Estimates, from a fitted model

# ML-estimated band gap [eV]; ML-estimated Debye characteristic temperature [kelvin]; ML-estimated bulk modulus [GPa]; ML-estimated room-temperature thermal conductivity [W/(m K)]
Ga0.1B0.9As, 1.79 599 132 210
Ag₂WS₄ (#121), 2.09 153 17.2 1.5
NaEuH₃, 1.78 346 29.4 4.1
Sr2SmInSe5, 2.28 218 46.3 0.75
K₀.₉₇Cu₀.₀₃PrS₂, 2.95 277 42.9 2.1
Ho₄FeTe₇, 0.44 189 44.4 0.9
RbTbSe₄, 1.69 203 35.7 1.1
Zn₆Ga₃Sb₄P₁₁, 1.48 365 70 5.2
RbMo₃S₉, 1.36 211 22.4 2.1
TePt2O6, 1.38 373 184 16
RbCuTaS₃, 1.28 213 36.9 0.9
CdAg₂As₂Se₆, 1.59 165 32.0 0.43
CsCdC2.98B0.02S3Sb3, 2.14 140 15.7 1.1
Nb2N2O7, 3.12 316 38.1 2.2
K₂AgBr₂I, 3.42 145 17.7 0.41
I-42m AlAgHg2Se4, 0.94 165 49.8 0.53
LiNbSe₁.₄S₀.₆O₇, 3.69 365 39.1 1.7
K₂In₁₀.₈Ga₁.₂Se₁₉, 1.95 174 26.5 1.0
Ta₂GeTe₄, 0.13 182 50 1.3
FeCsSe₂, 0.99 159 20.2 1.9
Ho₃Sc₂Tl₃HgSe₁₀, 1.39 186 47.8 0.71
CHg₃S₂Cl₆ (#14), 3.55 119 14.5 0.40
S6Ga0.4Sn4.6, 1.35 212 27.9 0.9
Cs₃Ga₀.₂As₁.₈Br₉, 2.42 130 12.7 0.34